Machine-learning estimates, not calculations

According to ML-r2SCAN+rVV10, R-3m NaLuS2(10-14) on Cc Cu2GeSe3(010) has a work of separation of 0.59 J/m². At the ML-r2SCAN+rVV10 level, I4/mmm MoSi2 (001)/P4132 Mo3Al2C (100) shows a work of separation of 3.83 J/m². According to ML-r2SCAN+rVV10, Pnma Co2Si (100)/Fm-3m Rb2PbCl6 (100) (remark: this method failed a lab check: work of separation) has a work of separation of 0.75 J/m². At the ML-r2SCAN+rVV10 level, R-3 MnTiO3 (0001)/P-3m1 BaMg2P2 (0001) shows a work of separation of 1.41 J/m². At the ML-r2SCAN+rVV10 level, Im-3m Ir3Ge7 (110)/F-43m TiCoSb (110) (remark: this method failed a lab check: work of separation) shows a work of separation of 3.01 J/m². According to ML-r2SCAN+rVV10, P63/mmc Dy(0001) on P213 FeSi(100) (remark: this method failed a lab check: work of separation) has a work of separation of 3.77 J/m². At the ML-r2SCAN+rVV10 level, P6/mmm TiB2 (0001)/Pnma GdAlO3 (110) (remark: this method failed a lab check: work of separation) shows a work of separation of 2.78 J/m². According to ML-r2SCAN+rVV10, Pm-3m TiRe (110)/Cmcm YSi (001) has a work of separation of 3.12 J/m². According to ML-r2SCAN+rVV10, Fm-3m TiC (100)/Fm-3m LaMg3 (111) has a work of separation of 2.03 J/m². According to ML-r2SCAN+rVV10, P-3m1 TiS2 (0001)/P63mc BeO (10-10) has a work of separation of 0.34 J/m². According to ML-r2SCAN+rVV10, Pm-3n Nb3Au(110) on P21/c Pd7Se2(10-1) has a work of separation of 4.47 J/m². According to ML-r2SCAN+rVV10, Fm-3m Cu (111)/R-3m Al4C3 (0001) (remark: this method failed a lab check: work of separation) has a work of separation of 1.63 J/m². According to ML-r2SCAN+rVV10, Pm-3m LaCd(100) on Pm-3m PrHg(110) has a work of separation of 1.71 J/m². According to ML-r2SCAN+rVV10, Cmcm ZrSi2(010) on Cmcm InBr(110) (remark: this method failed a lab check: work of separation) has a work of separation of 1.26 J/m². At the ML-r2SCAN+rVV10 level, Pm-3m Ti3InN (100)/I4/mmm WSi2 (101) shows a work of separation of 3.52 J/m². According to ML-r2SCAN+rVV10, Fm-3m Co2MnSn(111) on R-3m B(10-11) (remark: this method failed a lab check: work of separation) has a work of separation of 4.25 J/m².